Properties predicted by machine learning for possibly hypothetical materials:

When SiS2(10-17) (R-3m) (from the bulk band edges) is calculated with ML-r2SCAN+rVV10, the ionization potential is 6.7 eV. When MgBSeS (I2_12_12_1) is calculated with ML-hybrid DFT (HSE06), the formation energy is -0.7 eV per atom. When Ba3Cu12Sn10As21 (I4/mmm) is calculated with ML-DFT (r2SCAN), the formation energy is -0.2 eV per atom. We ran ML-DFT (r2SCAN) on the (010) surface of Li3PdTe2 (Immm) and found that its γ_surf is 0.3 J/m2. When the Ca0.5Pb0.5Zr0.75Ti0.25O3/NaTaO3 heterojunction grown on SrTiO3(001) is calculated with an ML model of a dielectric-dependent hybrid+SOC (remark: this method failed a lab check), the ΔEv (Ca0.5Pb0.5Zr0.75Ti0.25O3 relative to NaTaO3) is 1.5 eV. We ran ML-DFT (r2SCAN) on the Ni3Cr/amorphous HfSiO4 interface, with 7 O/nm² at the interface (remark: a learned potential made the glass) and found that its work per unit area to separate the interface without relaxation is 1.4 J/m2. We ran ML-DFT (r2SCAN) on the (101) surface of MgGaAs (C2) and found that its ionization potential is 4.3 eV. We ran ML-r2SCAN+rVV10 on Os(0001) on LaInO3(010) (orthorhombic perovskite structure) (remark: this method failed a lab check) and found that its ideal work of separation (W_sep) is 2.4 J/m2. We ran ML-DFT (r2SCAN) on the Y_S + S_Y antisite pair in Y4AsS3 (P2_1/m) (charge: 0) and found that its close anti-site pair energy is 7.7 eV. We ran ML-r2SCAN+rVV10 on Rb2SnBr4 (Cmmm) and found that its hole eff. mass is 4 m_0. When TmCuZnAs2 (Pnc2) is calculated with ML-r2SCAN+rVV10 (remark: without LO-TO splitting), the highest Γ-point phonon frequency is 234 1/cm. We ran ML-r2SCAN+rVV10 on the hexagonal Ba4Ta2O9(10-10)/PbFCl-type LaSF(001) interface (remark: this method failed a lab check) and found that its separation work is 0.4 J/m2. When non-crystalline Ag-Te-Ga-Ge (31 at.% Te, 18 at.% Ga and 17 at.% Ge, balance Ag) is calculated with ML-r2SCAN+rVV10 (remark: a learned potential made the glass), the mass per unit volume is 6.8 g cm⁻³. When MgTiO3(10−14) covered by Tl(0001) is calculated with ML-r2SCAN+rVV10 with HSE06 band edges, the electron Schottky barrier is 0.8 eV. When β-TeO3(10-11) with a MAX-phase Ti2AlN(0001) overlayer is calculated with ML-r2SCAN+rVV10 with HSE06 band edges (remark: this method failed a lab check), the electron Schottky barrier is -0.2 eV. We ran ML-HSE06+SOC on the Si1−xSnx (x = 0.09375)/Si1−xGex (x = 0.09375) heterojunction grown on Si0.75Ge0.25(110) (remark: this method failed a lab check) and found that its ΔEc (Si0.90625Ge0.09375 relative to Si0.90625Sn0.09375) is 0.1 eV.